Rough figures, taken from calculations and perturbed at random.

The approximate HSE06 metastable (+4/+3) charge transition level below the CBM for a complex of a S atom occupying an O lattice site and an O interstitial in monoclinic HfO$_2$ (remark: S_O–O_i(+4) has rearranged away from the named sites) is about 3.3 eV.
When the MnIr(110)/BeTe(110) interface (remark: this method failed a lab check: work of separation) is treated with approximate r2SCAN+rVV10, the work of interfacial separation is about 2.38 J/m2.
Note on a complex of a La atom occupying a Hf lattice site and a S atom occupying an O lattice site in monoclinic HfO$_2$ (P2$_1$/c, No. 14) (remark: the host may rearrange around La_Hf–S_O(+3); a level of La_Hf–S_O may be missing): (+3/+1) charge transition level below the CBM with approximate HSE06 is about 3.68 eV.
For Fm-3m PbSe(100) on Fm-3m RbCl(100), the work of interfacial separation at the approximate r2SCAN+rVV10 level of theory is about 0.40 J/m2.
